# ML estimates for possibly hypothetical materials (not calculations)

* Ga7In3 (C2/m): ML-DFT (r2SCAN) interband contribution to ε2 at 1 eV 86
* ordered Sr0.25Ca0.75Pd (Cmcm, no. 63): ML-DFT (r2SCAN) interband contribution to ε2 at 1 eV 38.2
* Y3Ti2Al9 (Immm): ML-DFT (r2SCAN) interband contribution to ε2 at 1 eV 34.7
* ordered CrSi0.125Sn0.875S (P21/c, no. 14): ML-DFT (r2SCAN) interband contribution to ε2 at 1 eV 19.1
* ordered LaSb0.75As0.25 (Cmmm, no. 65): ML-DFT (r2SCAN) interband contribution to ε2 at 1 eV 11.2
* Hf3 La2 (Cmcm, no. 63): ML-DFT (r2SCAN) interband contribution to ε2 at 1 eV 48.2
* La1 Na1 Y1 (P4/nmm, no. 129): ML-DFT (r2SCAN) interband contribution to ε2 at 1 eV 36.8
* Cu12 Ge1 Zn3 (P4/mmm, no. 123): ML-DFT (r2SCAN) interband contribution to ε2 at 1 eV 21.2
* F1 Nb10 Sb8 Sc1 V1 (C2/m, no. 12): ML-r2SCAN+rVV10 interband contribution to ε2 at 1 eV 35.7
* Mo2 Pt1 Ta3 (P4/mmm, no. 123): ML-DFT (r2SCAN) interband contribution to ε2 at 1 eV 39.1
* Cu1 Sn2 Sr1 Ti4 (R-3m, no. 166): ML-DFT (r2SCAN) interband contribution to ε2 at 1 eV 26.7
* Ni2 O2 Rh1 Sn2 Ta6 Zn4 (Amm2, no. 38): ML-DFT (r2SCAN) interband contribution to ε2 at 1 eV 30.6
* La1 Mg12 (I4/mmm, no. 139): ML-DFT (r2SCAN) interband contribution to ε2 at 1 eV 60
* Mo1 Zn2 (P63/mmc, no. 194): ML-DFT (r2SCAN) interband contribution to ε2 at 1 eV 39.1
* Sr2PdZn16 (R3m): ML-DFT (r2SCAN) interband contribution to ε2 at 1 eV 52.1
* Mg7 Sn5 V1 (Fm-3m, no. 225): ML-DFT (r2SCAN) interband contribution to ε2 at 1 eV 22.9
* Ca1 La2 O8 Ta1 (Cmmm, no. 65): ML-DFT (r2SCAN) interband contribution to ε2 at 1 eV 1.72
* Be12 Ir12 La15 Pd8 Pt8 (Pmmm, no. 47): ML-DFT (r2SCAN) interband contribution to ε2 at 1 eV 31.6
* CaCuCd2 (Cmcm): ML-DFT (r2SCAN) interband contribution to ε2 at 1 eV 32.3
* LaNi2Ir (R3m): ML-DFT (r2SCAN) interband contribution to ε2 at 1 eV 41.0
* Fe1 Ru5 Zr4 (P4/mmm, no. 123): ML-DFT (r2SCAN) interband contribution to ε2 at 1 eV 27.5
* Bi4 Ca2 In2 La1 (C2/m, no. 12): ML-r2SCAN+rVV10 interband contribution to ε2 at 1 eV 14.6
* ordered Hg0.8Cd0.2Se (R3m, no. 160): ML-r2SCAN+rVV10 interband contribution to ε2 at 1 eV 3.69
* In1 Pr2 Pt2 (P4/mbm, no. 127): ML-DFT (r2SCAN) interband contribution to ε2 at 1 eV 36.0
* Hf3 Nb1 Pt2 Rh1 (Pnma, no. 62): ML-DFT (r2SCAN) interband contribution to ε2 at 1 eV 40.6
* MgNbFe5 (P-31m): ML-DFT (r2SCAN) interband contribution to ε2 at 1 eV 47.7
* Hg3 In6 P5 S4 (I-4m2, no. 119): ML-r2SCAN+rVV10 interband contribution to ε2 at 1 eV 1.12
* As4 Bi1 Sn3 (Cmmm, no. 65): ML-r2SCAN+rVV10 interband contribution to ε2 at 1 eV 25.6
* I2 Pu2 Te1 (R-3m, no. 166): ML-r2SCAN+rVV10 interband contribution to ε2 at 1 eV 6.1
* ZrCu2As2 (P-3m1): ML-r2SCAN+rVV10 interband contribution to ε2 at 1 eV 22.2
* Ge6 Ir2 La3 Ni1 O3 (Pm-3m, no. 221): ML-r2SCAN+rVV10 interband contribution to ε2 at 1 eV 16.2
* In1 Pd4 Pt1 (Cmmm, no. 65): ML-DFT (r2SCAN) interband contribution to ε2 at 1 eV 45.3